Predictions of a model fitted to DFT for real and hypothetical materials:

| crystal | symmetry | system | theory | defect formation enthalpy ΔH_f [eV] |
|---|---|---|---|---|
| palladium platinum oxide (Pd7PtO16) | I4/mmm, No. 139 | neutral O vacancy defect (Vac_O), oxygen chemical potential at its upper limit | ML-r2SCAN+rVV10 | 1.54 |
| lithium dysprosium antimonide (Li3DySb2) | P-3m1, No. 164 | neutral Sb vacancy defect (Vac_Sb), antimony chemical potential at its upper limit | ML-r²SCAN | 3.45 |
| Ag2BiMgAl4O12 | Immm, No. 71 | neutral O vacancy defect (Vac_O), oxygen chemical potential at its upper limit | ML-r²SCAN | 1.17 |
| intermetallic Hf2CuPt | P21/m, No. 11 | neutral Pt vacancy defect (Vac_Pt), platinum chemical potential at its upper limit | ML-r²SCAN | 3.83 |
| Ag2ZnSiTe4 | Pc, No. 7 | neutral Te vacancy defect (Vac_Te), tellurium chemical potential at its upper limit | ML-r²SCAN | 2.01 |
| yttrium rhodium boride (Y3RhB7) | Cmcm, No. 63 | neutral Rh vacancy defect (Vac_Rh), rhodium chemical potential at its upper limit | ML-r²SCAN | 3.34 |
| Nb4Ga6Co3Cu18Ni | P4/mmm, No. 123 | neutral Co vacancy defect (Vac_Co), cobalt chemical potential at its upper limit | ML-r²SCAN | 0.57 |
| PtSiSb | P21/c | neutral Pt vacancy, Pt-rich | ML-r²SCAN | 4.16 |
| lanthanum manganese gallium silicide (La2MnGa3Si4) | P-4m2, No. 115 | neutral Si vacancy defect (Vac_Si), silicon chemical potential at its upper limit | ML-r²SCAN | 0.07 |
| BaZnTi(AsO4)3 | R3c, No. 161 | neutral Ti vacancy defect (Vac_Ti), titanium chemical potential at its upper limit | ML-r²SCAN | 14.16 |
| manganese scandium titanium nitride (MnScTi3N5) | Cm, No. 8 | neutral Mn vacancy defect (Vac_Mn), manganese chemical potential at its upper limit | ML-r²SCAN | 0.70 |
| Ba2Sc2As2O | I4/mmm | neutral O vacancy, O-rich | ML-r²SCAN | 6.48 |
| ruthenium (Ru) | P63/mmc, No. 194 | neutral lattice vacancy (Vac_Ru), ruthenium chemical potential at its upper limit | ML-r²SCAN | 2.75 |
| intermetallic Ni7Rh3 | C2/m, No. 12 | neutral Ni vacancy defect (Vac_Ni), nickel chemical potential at its upper limit | ML-r²SCAN | 1.44 |
| tin erbium iridium oxide (Sn4ErIr3O14) | R-3m, No. 166 | neutral O vacancy defect (Vac_O), oxygen chemical potential at its upper limit | ML-r²SCAN | 2.79 |
| HfWO4 | Pnna | neutral Hf vacancy, Hf-rich | ML-r²SCAN | 5.55 |
| sodium manganese oxide (Na6MnO4) | P42/nmc, No. 137 | neutral O vacancy defect (Vac_O), oxygen chemical potential at its upper limit | ML-r2SCAN+U | 5.26 |
| Ba8YHf3Ta4O24 | P4/mmm, No. 123 | neutral O vacancy defect (Vac_O), oxygen chemical potential at its upper limit | ML-r²SCAN | 6.88 |
| KH4CN3 | P63/mmc, No. 194 | neutral N vacancy defect (Vac_N), nitrogen chemical potential at its upper limit | ML-r²SCAN | 2.43 |
| Lu2PtN2 | I4/mmm | neutral N vacancy, N-rich | ML-r²SCAN | 2.35 |
| tantalum palladium silicide (Ta3Pd2Si3) | Cmcm, No. 63 | neutral Ta vacancy defect (Vac_Ta), tantalum chemical potential at its upper limit | ML-r²SCAN | 1.99 |
| Sc8Pt4Ga3Sn | P4/mmm | neutral Ga vacancy, Ga-rich | ML-r²SCAN | 1.32 |
| tin (Sn) | P42/ncm, No. 138 | neutral lattice vacancy (Vac_Sn), tin chemical potential at its upper limit | ML-r²SCAN | 1.24 |
| thallium aluminum arsenide (TlAl7As8) | F-43m, No. 216 | neutral As vacancy defect (Vac_As), arsenic chemical potential at its upper limit | ML-r²SCAN | 3.30 |
| CaZn2Si2O7·Sr2O | Aea2 | neutral Zn vacancy, Zn-rich | ML-r²SCAN | 1.27 |
| Ba4Ti3O10 | Pbca | neutral O vacancy, O-rich | ML-r²SCAN | 5.34 |
| praseodymium aluminate (PrAlO3) | R-3c, No. 167 | neutral Al vacancy defect (Vac_Al), aluminum chemical potential at its upper limit | ML-r²SCAN | 13.31 |
| potassium copper zirconium selenide (KCuZrSe3) | Cmcm, No. 63 | neutral Cu vacancy defect (Vac_Cu), copper chemical potential at its upper limit | ML-r²SCAN | 0.55 |
| aluminum tin telluride (Al2SnTe4) | I4, No. 79 | neutral Sn vacancy defect (Vac_Sn), tin chemical potential at its upper limit | ML-r2SCAN+rVV10 | 1.12 |
| Ca2SnGeS4 | P31, No. 144 | neutral Ge vacancy defect (Vac_Ge), germanium chemical potential at its upper limit | ML-r²SCAN | 0.99 |
| intermetallic SnZrAl2 | I4/mmm, No. 139 | neutral Sn vacancy defect (Vac_Sn), tin chemical potential at its upper limit | ML-r²SCAN | 1.00 |
| potassium sodium rhenium oxide (K3NaRe2O9) | P63/mmc, No. 194 | neutral O vacancy defect (Vac_O), oxygen chemical potential at its upper limit | ML-r2SCAN+U | 3.30 |